Surrogate-model predictions

crystal & theory & remark & interface separation energy [J m⁻²] \\
\hline
film of Pd(111) (Fm-3m) on NbIr$_3$(111) (Pm-3m) & ML-predicted r2SCAN+rVV10 & - & 5 \\
Fm-3m Rh2P(100) on P-62m SrP(10-10) & ML-predicted r2SCAN+rVV10 & this method failed a lab check: work of separation & 3.09 \\